Estimates, from a fitted model

Here we consider SmH3CN3, which has an ML-estimated highest phonon frequency of 4444 cm⁻¹.
Here we consider tetragonal Zn1.16Cu1.72Sn0.99Se2S2 (#82), which has an ML-estimated band gap of 1.23 electronvolts.
Here we consider Eu3Ga2N4, which has an ML-estimated band gap of 1.25 electronvolts.
Here we consider Eu2S3, which has an ML-estimated band gap of 0.84 electronvolts.
Here we consider Tm3Al4Co2As3O20, which has an ML-estimated elastic constant C33 of 209 GPa.
Here we consider Rb9Bi13O24, which has an ML-estimated band gap of 3.43 electronvolts.
Here we consider SeO, which has an ML-estimated band gap of 2.63 electronvolts.
Here we consider Sc0.85Al0.15NbO4, which has an ML-estimated band gap of 4.75 electronvolts.
Here we consider B10BrOCl4, which has an ML-estimated band gap of 2.53 electronvolts.
Here we consider hexagonal Ru5Si3 (#193), which has an ML-estimated stiffness coefficient C11 of 260 GPa.
Here we consider Sn2Os2O7, which has an ML-estimated thermal expansion coefficient of 4.3 ×10⁻⁶ K⁻¹.
Here we consider Cs2Si0.2Ge0.8F6, which has an ML-estimated band gap of 7.95 electronvolts.
Here we consider CaRuBi, which has an ML-estimated bulk modulus of 64 GPa.
Here we consider Cu5S2Cl2O8, which has an ML-estimated average atomic volume of 14.9 Å³ per atom.
Here we consider SrZrSi3O9, which has an ML-estimated band gap of 6.64 electronvolts.
Here we consider CdNaPH2O5, which has an ML-estimated average atomic volume of 10.7 Å³ per atom.